Estimates, from a fitted model

For each compound: ML-estimated formation enthalpy [eV/atom]; ML-estimated total thermal conductivity [W/(cm K)]; ML-estimated modulus of rigidity [GPa]
SiWO4: -2.48 0.089 94
nickel(II) hydride (NiH2): 0.01 0.403 60
Si2Pd: -0.33 0.295 46.9
Li3GaH6: -0.22 0.0296 21.3
Cs5As8: -0.51 0.0075 7.6
Mg3Ti (P63/mmc): 0.01 0.325 30.3
K4HgBr6: -1.62 0.0051 6.6
Cs2PtF4: -2.32 0.0085 9.6
La5Ga4: -0.60 0.0110 23.0
Zn6As4Sb9: -0.14 0.0283 27.2
Y2Pt2O7: -2.26 0.067 91
ferrous hydride (FeH2): 0.00 0.211 71
Pr3GaTe: -0.93 0.066 27.8
AgGeNO: -0.56 0.0338 32.3
Ge2MnSn: -0.06 0.107 40.4
K8Pt3Br14: -1.44 0.0079 6.7